## V₆Bi₃O [#36]
ML-r2SCAN+rVV10 results
DOS at EF with SOC: 0.481 per eV per atom

## Mn₂Nb₂S₇ [#12]
ML-r2SCAN+U results
vl: 4.39 km s⁻¹